Estimated by a model fitted to DFT

hexagonal NbAu₂(112̄0)/tetragonal Sn(100) stack by ML-predicted r²SCAN+rVV10 => work per unit area to separate the interface into two free surfaces 2.27 J/m^2
cubic KMgF₃(110)/cubic AlAs(110) stack by ML-predicted r²SCAN+rVV10 => work per unit area to separate the interface into two free surfaces 1.18 J/m^2
Ir(001) on top of fluorite-type CdF₂(111) by ML-predicted r²SCAN+rVV10 (remark: this method failed a lab check: a work of adhesion's change between two substrates) => reversible work per unit area to separate the interface into two free surfaces 0.89 J/m^2
cubic NiAl(111)/hexagonal NbSi₂(101̄1) stack by ML-predicted r²SCAN+rVV10 => work per unit area to separate the interface into two free surfaces 3.84 J/m^2
cubic SrPd₂(111)/face-centered cubic Rh(100) stack by ML-predicted r²SCAN+rVV10 => work per unit area to separate the interface into two free surfaces 2.73 J/m^2
P63/mmc Os(0001) on P2/c MgWO4(110) by ML-predicted r²SCAN+rVV10 (remark: this method failed a lab check: work of separation) => work per unit area to separate the interface into two free surfaces 1.35 J/m^2
Cu3Au-type HfIr₃(111)/orthorhombic FeP₂(001) stack by ML-predicted r²SCAN+rVV10 (remark: this method failed a lab check: work of separation) => work per unit area to separate the interface into two free surfaces 4.5 J/m^2
Fd-3m LaPt2(110) on Pm-3m TlCl(110) by ML-predicted r²SCAN+rVV10 (remark: this method failed a lab check: work of separation) => work per unit area to separate the interface into two free surfaces 1.38 J/m^2
NaCl-type GdSb(100)/cuprite Cu₂O(110) stack by ML-predicted r²SCAN+rVV10 (remark: this method failed a lab check: work of separation) => work per unit area to separate the interface into two free surfaces 1.8 J/m^2
monoclinic Ir₄Si₅(101̄)/TiAl3-type NbGa₃(101) stack by ML-predicted r²SCAN+rVV10 => work per unit area to separate the interface into two free surfaces 3.08 J/m^2
L12-ordered CuAu₃(111)/cubic ScAl₃(110) stack by ML-predicted r²SCAN+rVV10 => work per unit area to separate the interface into two free surfaces 3.03 J/m^2
orthorhombic TiGe₂(111)/rhombohedral CaGa₂As₂(101̄4) stack by ML-predicted r²SCAN+rVV10 (remark: this method failed a lab check: work of separation) => work per unit area to separate the interface into two free surfaces 0.87 J/m^2
cubic BaF₂(110)/trigonal GeO₂(101̄1) stack by ML-predicted r²SCAN+rVV10 => work per unit area to separate the interface into two free surfaces 0.83 J/m^2
Im-3m Cr(111) on P63/mmc Co(10-10) by ML-predicted r²SCAN+rVV10 => work per unit area to separate the interface into two free surfaces 4.36 J/m^2
Hf(0001) on Sr-ended SrZrO3(101) (orthorhombic perovskite structure) by ML-predicted r²SCAN+rVV10 (remark: this method failed a lab check: a work of adhesion's change between two substrates) => reversible work per unit area to separate the interface into two free surfaces 1.4 J/m^2
fcc Cu(111)/hexagonal LiO(101̄2) stack by ML-predicted r²SCAN+rVV10 (remark: this method failed a lab check: work of separation) => work per unit area to separate the interface into two free surfaces 1.52 J/m^2
ζ-Fe2N-type W₂C(010)/orthorhombic CaAg(010) stack by ML-predicted r²SCAN+rVV10 => work per unit area to separate the interface into two free surfaces 2.39 J/m^2
orthorhombic YGe(010)/B2 NdZn(100) stack by ML-predicted r²SCAN+rVV10 => work per unit area to separate the interface into two free surfaces 2.34 J/m^2
L12-ordered CuAu₃(110)/orthorhombic Sr₂Ta₂O₇(010) stack by ML-predicted r²SCAN+rVV10 (remark: this method failed a lab check: work of separation) => work per unit area to separate the interface into two free surfaces 1.02 J/m^2
cubic Na₂S(111)/hexagonal LaBr₃(101̄0) stack by ML-predicted r²SCAN+rVV10 => work per unit area to separate the interface into two free surfaces 0.31 J/m^2
face-centered cubic Pt(100)/rhombohedral KYS₂(101̄4) stack by ML-predicted r²SCAN+rVV10 (remark: this method failed a lab check: work of separation) => work per unit area to separate the interface into two free surfaces 1.7 J/m^2
orthorhombic Ir₂Si(001)/antifluorite Ir₂P(111) stack by ML-predicted r²SCAN+rVV10 => work per unit area to separate the interface into two free surfaces 3.47 J/m^2
tetragonal BaMoO₄(001)/cubic MgAl₂O₄(100) stack by ML-predicted r²SCAN+rVV10 => work per unit area to separate the interface into two free surfaces 1.96 J/m^2
trigonal ZrTe₂(0001)/cubic ZnSe(111)A stack by ML-predicted r²SCAN+rVV10 (remark: this method failed a lab check: work of separation) => work per unit area to separate the interface into two free surfaces 0.35 J/m^2